Estimates, from a fitted model

For each compound: ML-estimated T_m [kelvin]; ML-estimated Debye temperature θ_D [kelvins]; ML-estimated CTE [10⁻⁶/K]
GdSb2Ru2: 1755 244 11.8
SnI₀.₂Br₃.₀₃ (#193): 391 108 31.0
Cr-Sn compound Cr₂Sn: 1441 342 14.5
yttrium manganese copper oxide (Y₆MnCu₆O₁₆): 1841 425 6.5
Cs4Eu2ZrCl12: 1027 161 26.4
strontium magnesium aluminum nitride (SrMg₂AlN₃): 1699 568 9.9
AsCuNi: 1131 263 15.9
Ba-Mn compound BaMn₂: 1100 184 17.3
Cs₂I₆Se: 714 103 45.2
NaH₈N₃: 411 396 27.1
SnAg₂CdI₄Br₄: 570 114 25.5
Y-Pd compound YPd: 1695 244 15.1
rubidium hafnium chloride (Rb₂HfCl₆): 1057 161 34.5
nickel sulfide (Ni₁₀S₁₉): 1226 427 11.6
silver iron tin selenide (Ag₂FeSnSe₄): 978 179 6.2
gadolinium nitride (GdN₄): 1138 336 18.7
CuSn2: 674 231 18.1
calcium strontium fluoride (Ca₀.₂₆Sr₀.₇₄F₂): 1591 399 19.9
Ge₂H₂O₃ (#148): 502 276 20.3
LaCs₄GeBr₉: 842 123 33.7
potassium strontium fluoride (KSrF₃): 1372 336 23.3
Al₁₀Y₆NaIO₂₇: 1944 618 8.0
silver arsenide (Ag₃As): 915 195 22.5
La-Tm compound La₀.₉₉₈Tm₀.₀₀₂: 1203 145 6.3
strontium manganese molybdenum oxide (Sr₉MnMo₈O₂₉): 1681 431 9.9
Tl₃Te₃As: 573 98.0 24.2
AuSCl₇: 283 121 32.8
lanthanum aluminum cobalt nitride (La₃Al₂Co₃N₈): 1741 446 10.3
NCl₃ (#62): 189 159 37.2
Ho₂PCl₃: 1341 226 16.1
strontium osmium chloride (Sr₃Os₂Cl₁₄): 691 177 23.0
strontium praseodymium gold selenide (SrPrAuSe₃): 1450 200 14.5